Predictions of a model fitted to DFT for real and hypothetical materials (not first-principles results).

crystal & space group & case & method & result \\
\hline
Mg3Sc4Nb2Ni6Pd2Pt & R3m, no. 160 & (11-23) slab & ML-r²SCAN & surface formation energy 1.71 J/m2 \\
LiV4O10 & Cm, no. 8 & - & ML-r²SCAN & compression modulus 83 GPa \\